Surrogate-model predictions

* monoclinic HfO2 (P21/c), Sc on Hf's site next to Ta on Hf's site: ML-estimated HSE06 (remark: shallow levels aren't counted) (+/0) defect level below the bottom of the conduction band 5.35 eV
* β-Ga₂O₃ (No. 12), silver–magnesium defect pair (AgGa–MgGa): ML-predicted HSE06 (remark: shallow levels aren't counted) (0/−) defect level below the bottom of the conduction band 3.06 eV
* Si₂N₂O (No. 36), niobium–sulfur defect pair (NbSi–SO): surrogate HSE06 (remark: shallow levels aren't counted) (0/−) defect level below the bottom of the conduction band 2.4 eV